These calculated values have been blurred a little, so none is exact.

With approximate HSE06, the metastable transition level ε(0/1-) measured from the VBM for the vacancy-H pair (V_{La}–H_{i}) in hexagonal lanthana (P-3m1) (remark: the host may rearrange around v_La–H_i(0)) is about 1.82 eV.
Evaluating the metastable transition level ε(0/1-) measured from the VBM for the Zn-vacancy pair (Zn_{Ga}–V_{Ga}) in gallium antimonide-I (remark: the host may rearrange around Zn_Ga–v_Ga(0)) with approximate HSE06 gives 0.5 eV.
Here the metastable transition level ε(2-/3-) measured from the VBM for the La-vacancy pair (La_{Sr}–V_{Ti}) in tetragonal STO (remark: sensitive to the host's soft mode; the perfect host can distort, which the reference lacks; La_Sr–v_Ti can rearrange into a lower defect) is given by approximate HSE06 as 0.6 eV.
Based on approximate HSE06, the metastable transition level ε(1+/0) measured from the VBM for the Ge-Si pair (Ge_{La}–Si_{La}) in hexagonal lanthana is estimated at 2.33 eV.
If you need the metastable transition level ε(1+/0) measured from the VBM for the Ge-Zr pair (Ge_{Al}–Zr_{Al}) in wurtzite aluminum nitride (P63mc), approximate r²SCAN gives about 3.5 eV.
As for the Si-Si pair (Si_{Hf}–Si_{Hf}) in HZO (Pc, an ordered alloy) (remark: some electrons of Si_Hf–Si_Hf(-2) may be the host's own), the metastable transition level ε(1-/2-) measured from the VBM with approximate HSE06 comes out at 4.13 eV.
The short answer is that the approximate HSE06 metastable transition level ε(1+/0) measured from the VBM for the F-H pair (F_{O}–H_{i}) in alpha-quartz silica (P3221) is 1.2 eV.
Entry for the C-S pair (C_{O}–S_{O}) in baddeleyite-type hafnia (remark: C_O–S_O(+6) may not be converged; a level of C_O–S_O may be missing): approximate HSE06 metastable transition level ε(6+/5+) measured from the VBM = about 2.7 eV.
The table lists the approximate HSE06 metastable transition level ε(0/1-) measured from the VBM for F on O's site next to a vacancy of Sr in tetragonal SrTiO3 (I4/mcm) (remark: sensitive to the host's soft mode; the perfect host can distort, which the reference lacks) as about 0.32 eV.
With the approximate r²SCAN functional, the metastable transition level ε(3+/2+) measured from the VBM for the F-vacancy pair (F_{O}–V_{O}) in alpha-quartz silica (P3221) (remark: F_O–v_O(+3) may not be converged) works out to about 2.0 eV.
With exchange and correlation described by approximate r²SCAN, the metastable transition level ε(0/1-) measured from the VBM for Sn on Ga's site next to interstitial O in InGaZnO4 (P2/m, an ordered alloy) is 1.19 eV.
The approximate HSE06 data give the metastable transition level ε(1+/0) measured from the VBM for Al on Y's site next to Ge on Y's site in cubic Y2O3 (Ia-3) as about 3.9 eV.
Using approximate HSE06, we find that the metastable transition level ε(2+/1+) measured from the VBM for the C-H pair (C_{O}–H_{i}) in α-aluminum oxide (R-3c) is 1.92 eV.
For the metastable transition level ε(0/1-) measured from the VBM for La on Hf's site next to Y on Hf's site in monoclinic HfO2 (P21/c) (remark: the host may rearrange around La_Hf–Y_Hf(0)), the approximate r²SCAN value is -0.07 eV.
The predicted metastable transition level ε(1+/0) measured from the VBM for N on O's site next to a vacancy of O in InGaZnO4 (P2/m, an ordered alloy), using approximate r²SCAN, is 1.78 eV.
The table lists the approximate PBE0 metastable transition level ε(1-/2-) measured from the VBM for a vacancy on the Si sublattice in zirconium silicate (I41/amd) (remark: the host may rearrange around v_Si(-1); v_Si can rearrange into a lower defect) as about 3.64 eV.
